Learned estimates of DFT results for known or invented materials (not first-principles results)

FeGa2TlLa4O12 (space group P21/m, #11) / ML-r²SCAN+U (remark: without LO-TO splitting) / highest Γ-point phonon frequency 661 cm⁻¹